VInGePt$_{3}$Rh (Pmmm, No. 47) | ML-PBEsol | formation energy per atom: -0.4 eV atom⁻¹
Zn$_{2}$Ge$_{2}$AsP$_{3}$ (C2, No. 5), Al substitutional on Zn (AlZn) | ML-r2SCAN with HSE06 band edges (remark: further charges may be stable) | (1+/0) defect level above the top of the valence band: 1.7 eV
Y$_{4}$IrC$_{2}$ (Cmcm, No. 63) | ML-r2SCAN | formation energy per atom: -0.5 eV atom⁻¹
Ba2Pd3Sn (R-3m), (01-18) surface | an ML model of the study of adsorption in HSE06 (starting from r2SCAN's structures) | CH$_{3}$ adsorption energy (HSE06): 0.6 eV
Mo(111)/antimonene monolayer contact | ML-r2SCAN+rVV10 | work of separation without relaxation: 4.1 J m⁻²
non-crystalline Si$_{0.91}$Al$_{0.09}$O$_{x}$N$_{y}$ (N/(N+O) = 0.35) | an ML model of a learned potential | specific mass: 2.6 g/cm³
triclinic Sr2IrNbO6 (P-1, #2) | ML-r2SCAN | shear modulus of elasticity: 63 GPa
ordered Sr$_{0.75}$Ca$_{0.25}$O (Cmmm, No. 65), Li substitutional on Sr (LiSr) | ML-r2SCAN with HSE06 band edges (remark: further charges may be stable) | (0/1-) defect level above the top of the valence band: 0.8 eV
Pm-3m HoTl(110) on Fm-3m ZnO(100) | ML-r2SCAN+rVV10 with HSE06 band edges (remark: this method failed a lab check; 4f levels left out) | Φ$_{Bn}$: -0.2 eV
Sc$_{3}$NaO (Imma, No. 74) | ML-r2SCAN+rVV10 | formation energy per atom: -1.2 eV atom⁻¹
trigonal ScTiWC3 (P3m1, #156) | ML-r2SCAN | direction-averaged coefficient of linear thermal expansion (CLTE) at 300 K: 7 ppm/°C
Bi$_{2}$AlO$_{5}$ (Pmc2$_{1}$, No. 26), Al vacancy defect (VAl), in the growth limit that most favours this defect | ML-r2SCAN with HSE06 band edges (remark: further charges may be stable) | midgap formation energy: 2.9 eV
Ti2PdSb3 (P-4m2) | ML-HSE06 | estimated band gap: 0.0 eV
CoMg$_{5}$Pt$_{6}$ (Cmmm, No. 65) | ML-r2SCAN | formation energy per atom: -0.8 eV atom⁻¹
TlFe2CrTe3 (P21/m) | ML-r2SCAN | incompressibility: 28 GPa
PdIn deposited on Si(111), with interfacial Au | ML-r2SCAN | interfacial energy σ: 0.5 J m⁻²
RbGdSe$_{4}$ (P4/nbm, No. 125) | ML-r2SCAN+rVV10 | shear modulus of elasticity: 24 GPa
InAs0.625P0.375/In0.75Al0.25As0.125P0.875 on InP(001) | ML-HSE06+SOC (remark: this method failed a lab check) | ΔE$_{c}$ (second layer relative to the first layer): 0.6 eV
Ti$_{3}$Sb deposited on Si(111), with interfacial Ti | ML-r2SCAN with HSE06 band edges (remark: this method failed a lab check) | Φ$_{Bn}$: 0.3 eV
CuPN$_{2}$ (I$\bar{4}$2d, No. 122), single N ↔ P site swap, charge: 0 | ML-r2SCAN | E$_{f}$ (close antisite pair): 7.7 eV
AlP/AlP$_{0.3125}$As$_{0.6875}$ on Ge(001) | ML-HSE06+SOC (remark: this method failed a lab check) | ΔE$_{c}$ (second layer relative to the first layer): 0.3 eV
non-crystalline Ta$_{2}$O$_{5}$-Lu$_{2}$O$_{3}$-PbO (33.9 mol% Lu$_{2}$O$_{3}$ and 21.4 mol% PbO, balance Ta$_{2}$O$_{5}$) | ML-r2SCAN (remark: a learned potential made the glass) | ε$_{s}$: 18
non-crystalline S$_{36}$Se$_{35}$Ge$_{29}$ | ML-r2SCAN+rVV10 (remark: a learned potential made the glass) | gravimetric density: 3.3 g/cm³
Mg$_{2}$VIn$_{3}$Si$_{2}$Hg$_{6}$ (P4/nmm, No. 129) | ML-r2SCAN, quasi-harmonic to first order | α$_{V}$/3 at 300 K (r2SCAN): 22 ppm/°C